Formula, Space group, Method, Net magnetic moment [μB/atom]
InAl7Sb8, No. 216, ML-r2SCAN+rVV10, 0.00
Ba4Ta2BiSe3S4, No. 155, ML-r2SCAN meta-GGA, 0.00
BaPdCl6, No. 15, ML-r2SCAN+rVV10, 0.00
Mg2In2PN5, P21, ML-r2SCAN+rVV10, 0.00
Gd2Co2I, No. 194, ML-r2SCAN+rVV10, 1.45
Zn7Cu3Te6Se3I11, No. 44, ML-rev-vdW-DF2, 0.00
InCaSn2(SO4)6, No. 146, ML-r2SCANh, 0.00
Co7NiAl16, No. 225, ML-r2SCAN meta-GGA, 0.00